ML estimates for known or invented materials.

Formula, Space group, Theory, Predicted band gap with spin-orbit coupling [eV]
Fe3W2P6O24Te, P1, ML-HSE06, 1.33
HfP2S7, Fddd, ML-r2SCAN+rVV10, 2.01